Approximate values: calculated results with some random noise added.

With approximate HSE06, the metastable transition level below conduction band (-4/-5) for a pair made of substitutional Sr on the Hf site and substitutional W on the Hf site (Sr(Hf)–W(Hf)) in ordered Hf0.5Zr0.5O2 (Pc, alloy with ordered site occupancy) (remark: some electrons of Sr_Hf–W_Hf(-5) may be the host's own; Sr_Hf–W_Hf(-5) may not be converged) is 0.43 eV.
What does approximate HSE06 give for the partition energy (inside In0.25Ga0.75N less inside GaN) of the Sc-for-Ga or Sc-for-In substitution at the heterointerface of In0.25Ga0.75N on (0001)-oriented GaN (2.85×10¹⁴ atoms/cm²) (remark: a nearly equal site gives another shift)? -0.04 eV.
Based on approximate HSE06, the segregation energy (from the interior of Si0.25Ge0.75) for Sb substituting for Ge or Si at the interface of Ge grown on Si0.25Ge0.75(001) (1.59×10¹⁴ atoms/cm²) (remark: the alloy is an ordered stand-in) is estimated at about 0.00 eV.
Estimated activation energy of diffusion for Au migration by the vacancy mechanism in Co (P63/mmc, hcp, on Co's site, paired with a vacancy of Co) (approximate r²SCAN): about 2.49 eV.
Checked the approximate HSE06 + spin-orbit coupling segregation energy from the bulk for P for Si in plane 3 (site 3, with 4 Si as neighbours) at a contact of amorphous Co0.50Si0.50 on Si, sample 2 and got about -0.69 eV.
The approximate r²SCAN functional places the segregation energy (from the interior of Si) for interstitial hydrogen at the interface of Si0.75Ge0.25 grown on (001)-oriented silicon (0.84×10¹⁴ atoms/cm²) (remark: the alloy is an ordered stand-in) at -0.03 eV.
Within approximate r²SCAN, the upper bound on the migration barrier (in all three dimensions) for Hf diffusing interstitially in AlN (q = +2) comes to 2.4 eV.
Approximate HSE06 binding energy (positive if they attract) (between neutral defects) for a pair made of substitutional Sc on the Hf site and substitutional Ta on the Hf site (Sc(Hf)–Ta(Hf)) in monoclinic HfO2: about 4.0 eV.
The value we adopt for the approximate PBE0 binding energy (positive if they attract) (v_Si(-2) + O_i(-1) → v_Si–O_i(-3)) of a vacancy of Si next to interstitial O in beta-Si3N4 (P63/m) (remark: v_Si–O_i can rearrange into a lower defect; v_Si can rearrange into a lower defect) is 0.88 eV.
Estimated electron barrier from the lower sheet into the upper for the Bi2Te2S/GeBi2Te4 vdW heterojunction (approximate r2SCAN+rVV10 with HSE06 band edges): 0.03 eV.
If approximate HSE06 is used for a pair made of substitutional N and substitutional Zn (N(Si)–Zn(Si)) in Si, the resulting binding energy (positive if they attract) (between neutral defects) is 1.63 eV.
Entry for a pair made of substitutional N on the O site and Na in an interstitial position (N(O)–Na(i)) in quartz (SiO2) (P3_221) (remark: the host may rearrange around N_O–Na_i(-2); some electrons of N_O–Na_i(-2) may be the host's own): approximate r²SCAN transition level above valence band (0/-2) = 6.74 eV.
The approximate dielectric-dependent hybrid + spin-orbit coupling prediction for the hole barrier from the first layer into the second of LaIn0.5Sc0.5O3/BaSnO3, strained to BaSnO3 (001) is 0.45 eV.
For a film of KAuO2(001) on Ba3As2O8(01-15), the conduction offset (film less substrate) at the approximate r2SCAN+rVV10 with HSE06 band edges level of theory is about 1.38 eV.
If approximate HSE06 is used for a pair made of a Si-on-Hf antisite defect and a Hf vacancy (Si(Hf)–V(Hf)) in hafnon (HfSiO4), the resulting metastable transition level above valence band (-2/-3) is 2.43 eV.
For the interface of In0.5Al0.5P on In0.5Ga0.5P(001), the valence band offset (In0.5Al0.5P less In0.5Ga0.5P) at the approximate HSE06 level of theory is about -0.13 eV.
Entry for R-3c LaAlO3(01-12) on P-3m1 CaMg2As2(0001): approximate r2SCAN+rVV10 with HSE06 band edges conduction offset (film less substrate) = 1.01 eV.
